Task: estimate the ML-r²SCAN with HSE06 band edges result for HfOs/Si (110), with segregated Al (remark: this method failed a lab check).
Answer: n-type barrier height 0.4 eV

Task: estimate the ML-r²SCAN with HSE06 band edges result for Hf3Si2 on AlGaN2(0001) (remark: this method failed a lab check).
Answer: n-type barrier height 0.8 eV

Q: What does ML-r²SCAN with HSE06 band edges give for Lu3Si5 on AlN(0001) (remark: this method failed a lab check)?
A: The n-type barrier height is 2.7 eV.

Task: estimate the ML-r²SCAN with HSE06 band edges result for CoAs/Ga₂AsSb (110) (remark: this method failed a lab check).
Answer: n-type barrier height 0.1 eV

Task: estimate the ML-r²SCAN with HSE06 band edges result for Hf5Si3 on Si(111), with segregated Pd (remark: this method failed a lab check).
Answer: n-type barrier height 0.5 eV

Task: estimate the ML-r²SCAN with HSE06 band edges result for ZrW₂/Si (111), with segregated W (remark: this method failed a lab check).
Answer: n-type barrier height 0.4 eV

Q: What does ML-r²SCAN with HSE06 band edges give for TiS/Ge (100) (remark: this method failed a lab check)?
A: The n-type barrier height is 0.6 eV.

Task: estimate the ML-r²SCAN with HSE06 band edges result for MoAl₅/3C-SiC (110) (remark: this method failed a lab check).
Answer: n-type barrier height 0.7 eV